Estimates for ideal, clean interfaces

According to estimated r2SCAN+rVV10, La₂BiO₂(103) grown on YCuS₂(100) (remark: this method failed a lab check: work of separation) has a work of separation of 0.92 J/m².
According to estimated r2SCAN+rVV10, Mo₃Ga(111) grown on PrB₆(111) has a work of separation of 2.99 J/m².
At the estimated r2SCAN+rVV10 level, P-4m2 AlInP2(100) [zincblende (110)] on Pmc21 ScAlN2(110) [wurtzite (10-10)] shows a work of separation of 1.37 J/m².
At the estimated r2SCAN+rVV10 level, YbHg(111) grown on WC(10-10) shows a work of separation of 2.27 J/m².
According to estimated r2SCAN+rVV10, Au(111) deposited on B-ended aluminium diboride-type ScB₂(11−21) (remark: this method has passed no lab check, and failed one on pairs that react) has a work of separation of 2.91 J/m².
According to estimated r2SCAN+rVV10, Ni₃Ge(100) grown on Cr(100) has a work of separation of 4.52 J/m².
According to estimated r2SCAN+rVV10, TiAl(101) deposited on Co-ended FeSi-type CoSi(111) (remark: this method has passed no lab check, and failed one on pairs that react) has a work of separation of 3.53 J/m².
According to estimated r2SCAN+rVV10, I41/amd YPO4(100) on P63/mmc MoTe2(0001) has a work of separation of 0.36 J/m².
According to estimated r2SCAN+rVV10, Pmmn Cu3Sn(001) on Pnma Ni2Ge(101) has a work of separation of 2.58 J/m².
At the estimated r2SCAN+rVV10 level, TiIr₃(100) grown on Fe(100) shows a work of separation of 4.77 J/m².
At the estimated r2SCAN+rVV10 level, MnIr(112) grown on ZnO(11-20) (remark: this method failed a lab check: work of separation) shows a work of separation of 2.11 J/m².
At the estimated r2SCAN+rVV10 level, Os(0001) deposited on SnO2-ended cubic perovskite-type BaSnO₃(001) (remark: this method failed a lab check: a work of adhesion's change between two substrates) shows a work of separation of 2.29 J/m².
According to estimated r2SCAN+rVV10, Li(110) deposited on N-ended TaN(0001) (tungsten carbide type) (remark: this method has passed no lab check, and failed one on pairs that react) has a work of separation of 4.11 J/m².
According to estimated r2SCAN+rVV10, Pm-3m MgAu(111) on Pnnm InS(100) (remark: this method failed a lab check: work of separation) has a work of separation of 1.06 J/m².
At the estimated r2SCAN+rVV10 level, Nb₃Pt(110) grown on CdZnTe₂(100) [zincblende (110)] (remark: this method failed a lab check: work of separation) shows a work of separation of 2.23 J/m².
At the estimated r2SCAN+rVV10 level, P6/mmm LaZn5(10-10) on P21/c Ca3WO6(010) (remark: this method failed a lab check: work of separation) shows a work of separation of 1.81 J/m².
At the estimated r2SCAN+rVV10 level, Ag(110) grown on Cd(10-10) shows a work of separation of 1.92 J/m².
According to estimated r2SCAN+rVV10, TmIn₃(110) grown on BaAg₂(011) has a work of separation of 1.38 J/m².
At the estimated r2SCAN+rVV10 level, Au(100) grown on hexagonal Co(0001) shows a work of separation of 3.31 J/m².
According to estimated r2SCAN+rVV10, TiAl₃(112) grown on BaPdS₂(010) (remark: this method failed a lab check: work of separation) has a work of separation of 1.17 J/m².
According to estimated r2SCAN+rVV10, Al(100) grown on Ni₃Se₂(11-20) has a work of separation of 3.43 J/m².
According to estimated r2SCAN+rVV10, NbSe₂(0001) grown on CuAu(110) has a work of separation of 1.2 J/m².
According to estimated r2SCAN+rVV10, Pm-3m TbHg(110) on Fm-3m LaMg3(111) has a work of separation of 1.89 J/m².
According to estimated r2SCAN+rVV10, TiSi₂(010) (Fddd) grown on PtCoO₂(11-20) has a work of separation of 3.15 J/m².
At the estimated r2SCAN+rVV10 level, TaB₂(0001) grown on TiB(101) shows a work of separation of 5.86 J/m².
According to estimated r2SCAN+rVV10, Bi(01-12) grown on Li₂Te(110) (remark: this method failed a lab check: work of separation) has a work of separation of 0.3 J/m².
According to estimated r2SCAN+rVV10, LaS(100) grown on CuGaO₂(01-12) (remark: this method failed a lab check: work of separation) has a work of separation of 1.1 J/m².
At the estimated r2SCAN+rVV10 level, V₃Ge(110) grown on Pt₃Si(110) shows a work of separation of 5.29 J/m².
At the estimated r2SCAN+rVV10 level, Mo₃Ga(110) grown on AlTaO₄(010) (remark: this method failed a lab check: work of separation) shows a work of separation of 1.9 J/m².
According to estimated r2SCAN+rVV10, HoTl(111) grown on hexagonal MoTe₂(0001) (remark: this method failed a lab check: work of separation) has a work of separation of 0.96 J/m².
At the estimated r2SCAN+rVV10 level, Ce(001) deposited on wurtzite-type ZnO(11−20) (remark: this method failed a lab check: a work of adhesion's change between two substrates) shows a work of separation of 2.42 J/m².
At the estimated r2SCAN+rVV10 level, NbO(100) grown on CsAgO(110) (remark: this method failed a lab check: work of separation) shows a work of separation of 2.38 J/m².